Estimates, from a fitted model

For each compound: ML-estimated melting point [K]; ML-estimated thermal conductivity [W/(m K)]; ML-estimated highest zone-center phonon frequency [cm^-1]; ML-estimated Debye temperature [K]
V4N5 | 2057 12.7 700 760
BaW5 | 2612 16.8 250 250
Ti2C | 2515 35.3 690 580
SrWRu0.06Mo0.94O6 | 1503 2.70 910 360
RbOCF | 602 1.16 1500 200
LiIn2Rh2 | 1329 56 320 280
zinc metagermanate (ZnGeO3) | 1595 7.2 720 490
K4SeO5 | 1000 1.47 740 300
La2Mn3Ni3Ir2O16 | 1661 2.90 720 420
Eu5Pd4 | 1110 3.17 140 160
Nb0.5Ag0.5 | 1618 44.3 210 290
Sr2MoO5 | 1706 1.86 890 370
Cu2Sn(AsS3)2 | 789 1.07 390 250
DySc | 1591 11.4 170 220
Cs3TbTlBr7 | 924 0.279 180 110
Dy26Fe8Bi9 | 1401 1.20 190 190
K3In2GeTe5 | 872 0.488 220 150
AgPrP2Se6 (P-31c) | 1087 1.41 460 180
Ce5Si3 | 1601 1.50 280 220
Sb2Ru3SeTe | 1406 2.88 290 260
Cu2FeSnTe4 | 904 2.61 210 200
Ba4Ga5H3O13 | 1385 2.34 1900 340
ZrI2O9 | 921 3.68 900 340
SiAu | 958 34.0 360 230
CuScSiS4 | 1351 1.64 530 350
Y26Ge9Ru8W | 1512 1.28 240 250
InO | 1596 21.2 500 270
InAg2As3Se7 | 757 0.56 260 180
LiCs2Sb | 842 0.76 400 120
Mn(TeO3)2 | 1152 2.75 760 340
In2H2C2N2O5 | 909 2.35 2900 310
Nd4P3 | 2109 8.3 270 270